Calculated results with some random noise added

## sapphire (Al2O3), V_Al defect directly beside C on the Al sublattice
approximate HSE06 results
remark: C_Al–v_Al(-3) may not be converged; v_Al can rearrange into a lower defect
binding energy associated with C_Al(0) + v_Al(-3) → C_Al–v_Al(-3): 1.09 eV

## monoclinic ZrO2, Ta_Zr-V_O pair
approximate HSE06 results
charge-neutral pair binding energy: 0.55 eV

## quartz (SiO2) (space group P3221), extra Li atom between lattice sites and C on the O sublattice side by side
approximate HSE06 results
remark: the host may rearrange around C_O–Li_i(+3); C_O–Li_i(+3) may not be converged
complex binding energy, C_O(+2) + Li_i(+1) → C_O–Li_i(+3): -1.7 eV

## monoclinic HfO2, nearest-neighbour pair of S occupying one O site and La occupying one Hf site
approximate HSE06 results
remark: a level of La_Hf–S_O may be missing
charge-neutral pair binding energy: 1.65 eV